Estimates for ideal, clean interfaces

Cmcm CaPtO3(011) on Fdd2 Ba3P4(110)
functional: surrogate r²SCAN+rVV10
work of separation (WoS): 2.22 J m-2

Sn(101) on MgPd(111)
functional: surrogate r²SCAN+rVV10
work of separation (WoS): 2.35 J m-2

P6/mmm BaAg5(10-10) on P42/mnm TiO2(100)
functional: surrogate r²SCAN+rVV10
remark: this method failed a lab check: work of separation
work of separation (WoS): 1.31 J m-2

GeSe(001) on Sr₃V₂O₈(011̄2)
functional: surrogate r²SCAN+rVV10
work of separation (WoS): 0.45 J m-2

KF(100) on Rh₂O₃(100)
functional: surrogate r²SCAN+rVV10
work of separation (WoS): 1.39 J m-2

P-6m2 WN(0001) on Ama2 Sr2GeSe4(100)
functional: surrogate r²SCAN+rVV10
remark: this method failed a lab check: work of separation
work of separation (WoS): 1.31 J m-2

P63/mmc InSe(0001) on R-3m SrZrN2(10-14)
functional: surrogate r²SCAN+rVV10
work of separation (WoS): 0.57 J m-2

Zn(0001) on ErSb(100)
functional: surrogate r²SCAN+rVV10
work of separation (WoS): 1.13 J m-2

Li(110) on Th₃N₄(0001)
functional: surrogate r²SCAN+rVV10
remark: this method failed a lab check: work of separation
work of separation (WoS): 1.31 J m-2

NiGe(101) on TiO₂(110) [P4₂/mnm]
functional: surrogate r²SCAN+rVV10
remark: this method failed a lab check: work of separation
work of separation (WoS): 1.05 J m-2

ErMg(100) on Ta₂AlC(0001)
functional: surrogate r²SCAN+rVV10
work of separation (WoS): 3.44 J m-2

Cu(001) on O-ended PtCoO2(0001) (delafossite structure)
functional: surrogate r²SCAN+rVV10
remark: this method has passed no lab check, and failed one on pairs that react
interfacial cleavage energy: 3.36 J m-2

BP(110) on rhombohedral BaTiO₃(112̄0)
functional: surrogate r²SCAN+rVV10
work of separation (WoS): 1.58 J m-2

MnPt(110) on HfTe₅(010)
functional: surrogate r²SCAN+rVV10
work of separation (WoS): 1.11 J m-2

Bi(0001) on Cu₂S(100)
functional: surrogate r²SCAN+rVV10
remark: this method failed a lab check: work of separation
work of separation (WoS): 0.44 J m-2

FeNi₃(110) on NiAs(101̄0)
functional: surrogate r²SCAN+rVV10
work of separation (WoS): 3.5 J m-2